Estimated by a model fitted to DFT

Compound, Space group, Case, Theory, Remark, Result
4H-SiC, P63mc, substitutional Cl impurity at the C site paired with a substitutional Te impurity at the Si site, surrogate HSE06, shallow levels aren't counted, E(2+/3+) - E_VBM 1.46 eV
β-Si3N4, P63/m, substitutional C impurity at the Si site paired with a substitutional Sb impurity at the Si site, estimated HSE06, shallow levels aren't counted, E(3-/-) - E_VBM 4.41 eV
wurtzite AlN, P63mc, C on N's site next to Zn on Al's site, estimated HSE06, shallow levels aren't counted, E(3+/4+) - E_VBM 0.85 eV
h-BN, -, substitutional Ca impurity at the B site paired with a substitutional W impurity at the B site, ML-HSE06, shallow levels aren't counted, E(2-/-) - E_VBM 5.44 eV